Output of a DFT surrogate for real and hypothetical materials (not simulated directly)

| Compound | Symmetry | Case | Functional | Remark | Result |
|---|---|---|---|---|---|
| BaB2Te4 | Cccm | interstitial Te, in the growth that favours it most | ML-r2SCAN+rVV10 with HSE06 band edges | further charges may be stable | formation energy (EF = Eg/2) 1.15 eV |
| Be7P10 | No. 43 | Si dopant on a P site, at the chemical potential limit most favorable to the defect | ML-r2SCAN with HSE06 band edges | further charges may be stable | formation energy (EF = Eg/2) 1.17 eV |
| GaCuSr2O3S | No. 129 | P dopant on a S site, at the chemical potential limit most favorable to the defect | ML-r2SCAN with HSE06 band edges | further charges may be stable | formation energy (EF = Eg/2) 1.89 eV |
| Ga2SrSi2O8 | No. 25 | Ga vacancy, at the chemical potential limit most favorable to the defect | ML-r2SCAN with HSE06 band edges | further charges may be stable | formation energy (EF = Eg/2) 4.69 eV |
| SrZn2As2O8 | No. 14 | F dopant on an O site, at the chemical potential limit most favorable to the defect | ML-r2SCAN with HSE06 band edges | further charges may be stable | formation energy (EF = Eg/2) 0.95 eV |
| Ag2InGaS4 | I-4 | As on S's site, in the growth that favours it most | ML-r2SCAN with HSE06 band edges | further charges may be stable | formation energy (EF = Eg/2) 1.15 eV |
| Ca4GeN4 | P21/c | interstitial Br | an ML model of the study of a defect (r2SCAN, against HSE06's band edges) | further charges may be stable | defect formation energy for a midgap Fermi level, minimized over the allowed atomic chemical potentials 4.27 eV |
| Sn2Be2AsP3 | No. 5 | C dopant on a P site | an ML model of the study of a defect (r2SCAN, against HSE06's band edges) | further charges may be stable | defect formation energy for a midgap Fermi level, minimized over the allowed atomic chemical potentials 2.12 eV |